Estimates, from a fitted model

For each compound: ML-estimated band-gap energy [electron volts]; ML-estimated volume per atom [Å³]
EuBiTe2O9 = 3.1 13.68
InAs0.49Sb0.51 = 0.13 30.9
H1.7F0.3 = 11.9 10.84
CsGa5S8 [C2/m] = 3.4 24.1
Sr3Tl2N4 = 0.9 18.91
CsRbBr2 = 6.9 40.7
Zr3Ni3P4 = 0.56 14.34
LiAsCdO4 = 4.2 12.39